Machine-learning estimates, not calculations

surrogate r²SCAN+rVV10 run on SrPd5(10-10) on a HfW2(100) substrate finished: work of separation = 5.23 J/m²
surrogate r²SCAN+rVV10 run on VH2(110) on a Ta2B(001) substrate finished: work of separation = 3.78 J/m²
surrogate r²SCAN+rVV10 run on TiRe(100) on a CuInSe2(110) substrate (remark: this method failed a lab check: work of separation) finished: work of separation = 2.55 J/m²
surrogate r²SCAN+rVV10 run on TaRu(101) on a GdGaO3(100) substrate (remark: this method failed a lab check: work of separation) finished: work of separation = 2.83 J/m²